| formula | space group | system | functional | remark | (+/0) defect level above the top of the valence band [eV] |
|---|---|---|---|---|---|
| Ba3BeO4 | R3m, no. 160 | native oxygen interstitial (O_i) | ML-r2SCAN with HSE06 band edges | further charges may be stable | 0.4 |
| magnesium diazide (Mg(N3)2) | Fddd, no. 70 | nitrogen vacancy (VN) | ML-r2SCAN with HSE06 band edges | further charges may be stable | 3.5 |
| Sr2ZrO4 | Pbam, no. 55 | oxygen vacancy (VO) | ML-r2SCAN with HSE06 band edges | further charges may be stable | 4.1 |
| MgF2 | Pbcn | I on F's site | ML-HSE06 | further charges may be stable | 2.7 |
| Ba2TiSiP4 | C2/c, no. 15 | barium-on-silicon antisite defect (BaSi) | ML-HSE06 | further charges may be stable | 0.5 |
| rubidium tetratitanate (Rb2Ti4O9) | C2/m, no. 12 | oxygen vacancy (VO) | ML-HSE06 | further charges may be stable | 4.1 |
| Ag2Al2TeS3 | C2, no. 5 | titanium incorporated on the aluminum sublattice (TiAl) | ML-HSE06 | further charges may be stable | 1.1 |
| magnesium aluminium oxide (MgAl2O4) | Fd-3m, no. 227 | oxygen vacancy (VO) | ML-r2SCAN with HSE06 band edges | further charges may be stable | 4.2 |